# Machine-learning estimates (not calculations)

ML-HSE06+SOC predicts that Al0.6875Ga0.3125Sb/InP on HgS0.125Se0.875(001) (remark: this method failed a lab check) has an E<sub>v</sub>(first layer) - E<sub>v</sub>(second layer) of 0.55 eV.